Learned estimates of DFT results for materials that may not exist (not first-principles results)

monolayer ZrSe2 contacted by 1T-TaSe2; ML-r2SCAN+rVV10 with HSE06 band edges (remark: this method failed a lab check); electron barrier: 0.26 eV
monolayer GaTe contacted by Ti2CCl2; ML-r2SCAN+rVV10 with HSE06 band edges (remark: this method failed a lab check); electron barrier: 1.13 eV
monolayer WSSe (S side down) contacted by Td-WTe2; ML-r2SCAN+rVV10 with HSE06 band edges (remark: this method failed a lab check); electron barrier: 0.59 eV
monolayer Bi2Te3 contacted by Pb(110); ML-r2SCAN+rVV10 with HSE06 band edges (remark: this method failed a lab check); electron barrier: -0.77 eV
monolayer SnS2 contacted by Pd(111); ML-r2SCAN+rVV10 with HSE06 band edges (remark: this method failed a lab check); electron barrier: 0.38 eV
monolayer MoSSe (S side down) on Ni(100); ML-r2SCAN+rVV10 with HSE06 band edges (remark: this method failed a lab check); electron barrier: 0.68 eV
monolayer PtTe2 on PdBi2; ML-r2SCAN+rVV10 with HSE06 band edges (remark: this method failed a lab check); electron barrier: 0.54 eV
monolayer ZrS3 contacted by AuAl2(111); ML-r2SCAN+rVV10 with HSE06 band edges (remark: this method failed a lab check); electron barrier: 0.18 eV
monolayer SnO contacted by NbC(100); ML-r2SCAN+rVV10 with HSE06 band edges (remark: this method failed a lab check); electron barrier: 1.34 eV
monolayer PtTe2 contacted by Sn(101); ML-r2SCAN+rVV10 with HSE06 band edges (remark: this method failed a lab check); electron barrier: 0.70 eV
monolayer Bi2Te3 contacted by Ir(111); ML-r2SCAN+rVV10 with HSE06 band edges (remark: this method failed a lab check); electron barrier: -0.59 eV
monolayer Sb2Te3 contacted by W(111); ML-r2SCAN+rVV10 with HSE06 band edges (remark: this method failed a lab check); electron barrier: -0.12 eV